ML-r2SCAN predicts that LiNi8O9 (space group #139) has a plasma frequency of 2.12 eV.
ML-r2SCAN gives Co3Cr12Ga (space group P4/mmm) a plasma frequency of 2.10 eV.
ML-HSE06, on the structure from r2SCAN+U predicts that Sc3SnO6 (space group R-3) has an electronic permittivity of 4.23.
ML-HSE06 predicts that C10H6NiN6O8 (space group #2) has an estimated band gap of 3.43 eV.
ML-r2SCAN gives amorphous Al2O3 with an Al3Ru metal gate (remark: a learned potential made the glass) a unrelaxed work of separation of 1.62 J/m².
ML-HSE06 gives amorphous 76SiO2-24TiO2 (mol%) (remark: a learned potential made the glass) an estimated gap with tail states of 5.01 eV.
ML-r2SCAN predicts that the (211) face of NbPd3 (space group #221) has a work function of 4.55 eV.
ML-r2SCAN predicts that a-SiO2/(Sm,Te)Ox/a-HfO2 (Sm:Te = 50:50 in the interlayer) (remark: a learned potential made the glass; this method failed a lab check; the HfO2 is largely crystalline) has a threshold shift of -0.532 V.